tetragonal As6Co7Ni3P2Ti12 in #99
functional: ML-r2SCAN
bulk modulus B_0: 178 GPa

rhombohedral Br6K2ScTl in #146
functional: ML-r2SCAN+rVV10
predicted band gap: 3.25 eV

SiO2/HfO2 (amorphous, oxide dipole layer with C/B = 75/25)
functional: ML-r2SCAN
remark: a learned potential made the glass; this method failed a lab check; the HfO2 is largely crystalline
V_t shift: -0.520 V

Tl(0001) on Sb2O3(100) (valentinite structure)
functional: ML-r2SCAN+rVV10
remark: this method failed a lab check
ideal work of separation (W_sep): 0.22 J m⁻²

tetragonal HfP4S12 in #88, Cl-on-S substitution (Cl_{S})
functional: ML-r2SCAN with HSE06 band edges
remark: further charges may be stable
(0/+) thermodynamic transition level above the valence band edge: 1.63 eV

In0.3125Al0.125Ga0.5625As0.25P0.75/Zn0.125Mg0.875S0.0625Se0.9375 on In0.49Ga0.51As(001)
functional: ML-HSE06+SOC
remark: this method failed a lab check
VBO (In0.3125Al0.125Ga0.5625As0.25P0.75 relative to Zn0.125Mg0.875S0.0625Se0.9375): 1.50 eV

film of Ca(001) on Hf-terminated SrHfO3(101)
functional: ML-r2SCAN+rVV10 with HSE06 band edges
Schottky barrier to the conduction band: 0.79 eV

Nb2CS2/ML WSSe (S side down) junction
functional: ML-r2SCAN+rVV10
unrelaxed separation energy per unit area: 0.34 J m⁻²